Machine-learning estimates, not calculations

Within ML-predicted HSE06, the Be_In-Cl_P complex in zinc-blende InP in F-43m is found to have an energy lowering upon pairing, Be_In(-1) + Cl_P(0) → Be_In–Cl_P(-1) of 0.55 eV.

N at a site normally held by O and a single Sc atom replacing Ti side by side in anatase TiO2 was studied in estimated HSE06, where its binding energy with the Fermi level at the conduction band's bottom equals -0.33 eV.